Estimated by a model fitted to DFT

With estimated DFT-HSE06, we obtain for interstitial H next to interstitial Ni in 4H-SiC (P63mc) an E<sub>b</sub> (energy released on pairing) for (H<sub>i</sub>–Ni<sub>i</sub>)[+] from H<sub>i</sub>[+] + Ni<sub>i</sub>[0] of 0.87 eV.

With estimated DFT-HSE06, we obtain for O-site Se next to Hf-site Sn in m-hafnia an E<sub>b</sub> (energy released on pairing) for Fermi energy at the conduction band edge of 0.54 eV.

With ML-DFT-HSE06, we obtain for Ga-site Mn next to N-site P in hexagonal gallium nitride (remark: shallow levels aren't counted) a charge-state transition level (+/0) referenced to the VBM of 1.03 eV.

With surrogate DFT-r2SCAN, we obtain for migration of the S interstitial in corundum aluminum oxide (charge state 0) a migration barrier of 1.46 eV.

Calculations on the Co interstitial next to the Ni interstitial in diamond cubic silicon (No. 227) with ML-predicted DFT-HSE06 (remark: shallow levels aren't counted) yield a charge-state transition level (+/0) referenced to the VBM of 1.02 eV.